About these data: all values are estimated by a machine-learned model of the named method and are neither calculated nor measured. Some random noise has been added.

Surrogate hybrid DFT (HSE06) predicts the binding energy (positive if they attract) (between neutral defects) for a Si substitutional on O paired with interstitial Mo (Si_O–Mo_i) in rutile SnO2 to be 1.65 eV.
For the C$_\text{O}$-Cl$_\text{i}$ associate in alpha-aluminium oxide, we find the surrogate hybrid DFT (HSE06) complex binding energy (positive = bound) for neutral pair from neutral constituents to be about 2.95 eV.
Surrogate hybrid DFT (HSE06) | Au in an interstitial position complexed with H in an interstitial position (Au_i–H_i) in wurtzite ZnO | complex binding energy (neutral pair from neutral constituents, positive = bound) | about 1.63 eV
Density functional theory with surrogate DFT (r2SCAN) puts the relaxed separation work (lower of the values for leaving the impurity on the film or on the substrate) for the Ir(111)/rutile-structured OsO2(110) stack with B at an areal density of 5.0 nm^-2 between the layers (remark: not checked against measurements) at about 2.6 J/m^2.
